Estimates for ideal, clean interfaces

Cu₃Al(021) (Pmmn)/Nb₄O₅(101) (P4₂/nmc) / ML-predicted r²SCAN+rVV10 / interfacial work of separation 1.9 J/m²
Ti₃AlC(100) (Pm3̄m)/CoSi₂(110) (Fm3̄m) / ML-predicted r²SCAN+rVV10 / interfacial work of separation 3.4 J/m²
TaSb₂(001) (C2/m)/MgF₂(100) (P4₂/mnm) / ML-predicted r²SCAN+rVV10 (remark: this method failed a lab check: work of separation) / interfacial work of separation 0.6 J/m²
Li(110) (Im3̄m)/ScTe(101̄3) (P6₃/mmc) / ML-predicted r²SCAN+rVV10 / interfacial work of separation 1.1 J/m²
Mo₂GaC(0001) (P6₃/mmc)/Ir₂Si(001) (Pnma) / ML-predicted r²SCAN+rVV10 / interfacial work of separation 5.2 J/m²
ZrRu(110) (Pm3̄m)/FeSn(0001) (P6/mmm) / ML-predicted r²SCAN+rVV10 / interfacial work of separation 3.6 J/m²
MnPt(001) (P4/mmm)/CaSnO₃(010) (Pnma) / ML-predicted r²SCAN+rVV10 (remark: this method failed a lab check: work of separation) / interfacial work of separation 2.5 J/m²
PbTiO₃(100) (P4mm)/Au₂O₃(110) (Fdd2) / ML-predicted r²SCAN+rVV10 / interfacial work of separation 2.1 J/m²
RbSmSe₂(101̄4) (R3̄m)/PdS(110) (P4₂/m) / ML-predicted r²SCAN+rVV10 / interfacial work of separation 0.6 J/m²
Pt(111) (Fm3̄m)/RbTbSe₂(0001) (R3̄m) / ML-predicted r²SCAN+rVV10 (remark: this method failed a lab check: work of separation) / interfacial work of separation 0.6 J/m²
Au(111) (Fm3̄m)/YIr₂(111) (Fd3̄m) / ML-predicted r²SCAN+rVV10 / interfacial work of separation 3.3 J/m²
TiRu(100) (Pm3̄m)/PtGe(011) (Pnma) / ML-predicted r²SCAN+rVV10 / interfacial work of separation 3.6 J/m²